- Ti2Ni2AsS in P21/m, (001) surface: ML-RPBE adsorption energy of CO by RPBE -1.33 eV
- Ir$_2$Ta$_8$Ca$_2$C$_5$ in Pnma: ML-DFT (PBEsol) estimated band gap 0.00 eV
- hexagonal HfB$_2$ (10$\bar{1}$1) contact on vacancy-ordered double perovskite Cs$_2$ZrCl$_6$ (110): ML-r2SCAN+rVV10 with HSE06 band edges (remark: this method failed a lab check) electron barrier 0.69 eV
- GaTi$_4$N$_3$ in P6$_3$/mmc, neutral vacant N site, N-rich: ML-r2SCAN meta-GGA formation energy 3.68 eV
- ZnCuAgSiTe$_4$ in I$\bar{4}$, vacant Cu site, in the growth that favours it most: ML-r2SCAN+rVV10 with HSE06 band edges (remark: further charges may be stable) formation energy with Fermi level in mid gap -0.18 eV
- orthorhombic NiSi (001) contact on cubic MgSe$_2$ (100): ML-r2SCAN+rVV10 with HSE06 band edges (remark: this method failed a lab check) electron barrier 1.75 eV
- RhSr$_2$H$_5$ in I4mm: ML-r2SCAN meta-GGA electron effective mass 0.76 electron masses
- In$_2$AgLiS$_4$ in I$\bar{4}$: ML-r2SCAN meta-GGA formation energy -0.85 eV per atom